These calculated values have been blurred a little, so none is exact.

In approximate r2SCAN, the segregation energy (from the interior of GaN) associated with O replacing N at the interface between In0.25Ga0.75N and the GaN(0001) substrate (2.85×10¹⁴ per cm²) is -0.5 eV.
As for Mg in place of Al or Ga at the interface of AlAs on GaAs(001) (1.56×10¹⁴ per cm²), the segregation energy (from the interior of GaAs) with approximate HSE06 comes out at about 0.0 eV.
Estimated segregation energy (from the interior of GaN) for O replacing N at the interface between Al0.25Ga0.75N and the GaN(0001) substrate (2.85×10¹⁴ per cm²) (approximate HSE06): 0.15 eV.
If you need the segregation energy (from the interior of Al0.5Ga0.5As) for Te in place of As at the interface of Al0.5Ga0.5As on GaAs(001) (0.78×10¹⁴ per cm²), approximate r2SCAN gives 0.0 eV.
Our approximate r2SCAN estimate of the segregation energy (from the interior of Si) for interstitial Cu at the Si/Si0.75Ge0.25(001) interface (1.66×10¹⁴ per cm²) (remark: the alloy is an ordered stand-in) is about -0.08 eV.
We report the approximate r2SCAN segregation energy (from the interior of Si) for interstitial O at the Si0.5Ge0.5/Si(111) interface (0.65×10¹⁴ per cm²) (remark: the alloy is an ordered stand-in) as about -0.23 eV.
For interstitial F at the GaAs/Ge(001) interface (1.55×10¹⁴ per cm²), the segregation energy (from the interior of GaAs) expected from approximate HSE06 is -0.3 eV.
For reference, the approximate HSE06 segregation energy (from the interior of In0.5Al0.5As) for interstitial Cl at the In0.5Al0.5As/InP(001) interface (1.43×10¹⁴ per cm²) (remark: a nearly equal site gives another shift) is 0.2 eV.
This section concerns interstitial Cu at the In0.25Ga0.75As/GaAs(001) interface (1.56×10¹⁴ per cm²), whose segregation energy (from the interior of GaAs) in approximate r2SCAN is -0.10 eV.
When substitutional Tl on Ge or Si sites at the Si0.5Ge0.5/Si(110) interface (0.6×10¹⁴ per cm²) (remark: the alloy is an ordered stand-in) is treated with approximate r2SCAN, the segregation energy (from the interior of Si) is -0.1 eV.
The predicted segregation energy (from the interior of In0.5Ga0.5As) for Ge substituting for Al, Ga or In at the In0.5Al0.5As/In0.5Ga0.5As(001) interface (1.44×10¹⁴ per cm²), using approximate HSE06, is 0.1 eV.
Evaluating the segregation energy (from the interior of In0.5Ga0.5As) for Ge substituting for Al, Ga or In at the In0.5Al0.5As/In0.5Ga0.5As(001) interface (1.44×10¹⁴ per cm²) with approximate HSE06 gives 0.0 eV.
With approximate r2SCAN, the segregation energy (from the interior of In0.25Ga0.75As) for B in place of Ga or In at the interface of In0.25Ga0.75As on GaAs(001) (0.78×10¹⁴ per cm²) is about 0.1 eV.
Modelling P replacing As at the interface between Al0.25Ga0.75As and the GaAs(001) substrate (1.56×10¹⁴ per cm²) with approximate HSE06, one finds that the segregation energy (from the interior of GaAs) is 0.0 eV.
